Estimates for ideal, clean interfaces

{"formula": "monoclinic molybdenum dioxide (100) deposited on cubic vanadium (110)", "xc": "surrogate r2SCAN+rVV10", "work of separation [J/m²]": 4.05}
{"formula": "cubic lutetium monosulfide (100) deposited on tetragonal titanium trialuminide (101)", "xc": "surrogate r2SCAN+rVV10", "work of separation [J/m²]": 1.61}
{"formula": "Pd(001) on LiTaO3(10−10) (lithium niobate structure)", "xc": "surrogate r2SCAN+rVV10", "remark": "this method failed a lab check: a work of adhesion's change between two substrates", "work of separation [J/m²]": 1.15}
{"formula": "cubic TmIn3 (110) deposited on orthorhombic Ag3Sn (001)", "xc": "surrogate r2SCAN+rVV10", "work of separation [J/m²]": 1.6}
{"formula": "Fm-3m Ir2P(100) on Pm-3m SrTiO3(100)", "xc": "surrogate r2SCAN+rVV10", "remark": "this method failed a lab check: work of separation", "work of separation [J/m²]": 3.48}
{"formula": "I-42d CuGaTe2(110) on F-43m NdPdBi(110)", "xc": "surrogate r2SCAN+rVV10", "work of separation [J/m²]": 1.1}
{"formula": "P63/mcm Sc5Si3(10-10) on P63/mmc Ti2GaN(0001)", "xc": "surrogate r2SCAN+rVV10", "work of separation [J/m²]": 3.91}
{"formula": "tetragonal pentamolybdenum trisilicide (110) deposited on hexagonal chromium aluminum carbide (0001)", "xc": "surrogate r2SCAN+rVV10", "work of separation [J/m²]": 5.14}
{"formula": "cubic yttrium antimonide (100) deposited on hexagonal niobium nitride (10-10)", "xc": "surrogate r2SCAN+rVV10", "work of separation [J/m²]": 1.12}
{"formula": "P42/mnm Ti2N(110) on C2/m CoGe(110)", "xc": "surrogate r2SCAN+rVV10", "work of separation [J/m²]": 4.17}
{"formula": "cubic vanadium (111) deposited on tetragonal Nb5Te4 (110)", "xc": "surrogate r2SCAN+rVV10", "work of separation [J/m²]": 2.19}
{"formula": "sodium (110)/brookite-structured titanium dioxide (001)", "xc": "surrogate r2SCAN+rVV10", "remark": "this method failed a lab check: a work of adhesion's change between two substrates", "work of separation [J/m²]": 1.15}